Machine-learning estimates for materials that may not exist (not simulated directly).

Calculations on Ag2TeSeS2 (Cc) with ML-r2SCAN+rVV10 and r2SCAN yield a largest shear thickness coupling k2 of 24.5 %.
Calculations on Ba8Sc4In4Se5S15 (Cmc21) with ML-r²SCAN yield a largest shear thickness coupling k2 of 0.5 %.
With ML-r²SCAN, we obtain for MgAs4 (P41212) a largest shear thickness coupling k2 of 0.1 %.
With ML-r²SCAN, we obtain for ordered MgSe0.2S0.8 (P3m1) a largest shear thickness coupling k2 of 8.8 %.
Calculations on NiNb2O6 (P321) with ML-r2SCAN+U and HSE06 yield a largest shear thickness coupling k2 of 1.0 %.
Calculations on LaNbO4 (Cmc21) with ML-r²SCAN yield a largest shear thickness coupling k2 of 23.5 %.
Calculations on Y2ScAuO4 (P-6m2) with ML-r²SCAN yield a largest shear thickness coupling k2 of 0.3 %.
With ML-r²SCAN, we obtain for RaPdTeO6 (P312) a largest shear thickness coupling k2 of 2.4 %.
With ML-r²SCAN, we obtain for langasite-type Ba3Ga3NbSi2O14 a largest shear thickness coupling k2 of 4.6 %.
Calculations on NaSr5GeSe5 (Cm) with ML-r²SCAN yield a largest shear thickness coupling k2 of 1.7 %.
With ML-r2SCAN+rVV10 and r2SCAN, we obtain for CdSe (P1) a largest shear thickness coupling k2 of 4.3 %.
Calculations on Sr3Ge2O7 (Fmm2) with ML-r²SCAN yield a largest shear thickness coupling k2 of 1.7 %.
With ML-r²SCAN, we obtain for Na4Al3Si3O12Cl (P-43n) a largest shear thickness coupling k2 of 2.8 %.
With ML-r2SCAN+U and HSE06, we obtain for Zr7SnMo8O32 (I-4) a largest shear thickness coupling k2 of 1.2 %.
With ML-r2SCAN and HSE06, we obtain for GdLa3O6 (C2) a largest shear thickness coupling k2 of 0.0 %.
With ML-r²SCAN, we obtain for Ta2FePtGe2 (I-42d) a largest shear thickness coupling k2 of 1.4 %.
With ML-r²SCAN, we obtain for Ag2InAlSeTe3 (P1) a largest shear thickness coupling k2 of 1.4 %.
With ML-r2SCAN+U and HSE06, we obtain for BeTaMoO6 (P42nm) a largest shear thickness coupling k2 of 0.9 %.
Calculations on LaZr9O20 (P1) with ML-r²SCAN yield a largest shear thickness coupling k2 of 4.4 %.
With ML-r2SCAN+rVV10 and r2SCAN, we obtain for CdInAlTeSe3 (P1) a largest shear thickness coupling k2 of 2.3 %.
Calculations on Pb4Zr3SnO12 (Cm) with ML-r²SCAN yield a largest shear thickness coupling k2 of 51.1 %.
Calculations on Nb2FePtGe2 (I-42d) with ML-r²SCAN yield a largest shear thickness coupling k2 of 2.4 %.
With ML-r²SCAN, we obtain for Li2AcBS4 (I-42m) a largest shear thickness coupling k2 of 4.0 %.
Calculations on BaSrMgSbAs (Cmc21) with ML-r2SCAN+rVV10 and r2SCAN yield a largest shear thickness coupling k2 of 7.2 %.
With ML-r²SCAN, we obtain for Ba4Zr3SiO12 (Pm) a largest shear thickness coupling k2 of 1.6 %.
With ML-r²SCAN, we obtain for LaNdO2Te (Cm) a largest shear thickness coupling k2 of 12.7 %.
Calculations on YBiO2Te (Cmc21) with ML-r²SCAN yield a largest shear thickness coupling k2 of 11.4 %.
Calculations on Mg2MoO4(TeO3) (P21) with ML-r²SCAN yield a largest shear thickness coupling k2 of 4.8 %.
With ML-r2SCAN+rVV10 and r2SCAN, we obtain for ZnBiAlTeS3 (P1) a largest shear thickness coupling k2 of 9.6 %.
Calculations on ZrScSb2IrPt (P1) with ML-r²SCAN yield a largest shear thickness coupling k2 of 0.5 %.
With ML-r2SCAN+rVV10 and r2SCAN, we obtain for ordered AgIn0.5Al0.5TeSe (C2) a largest shear thickness coupling k2 of 2.9 %.
Calculations on AcBiO3 (R3c) with ML-r²SCAN yield a largest shear thickness coupling k2 of 55.6 %.